Estimates from a network trained on simulations (not first-principles results)

- Mg2Pd9Fe (I4/mmm): ML-r²SCAN plasma frequency 4.3 eV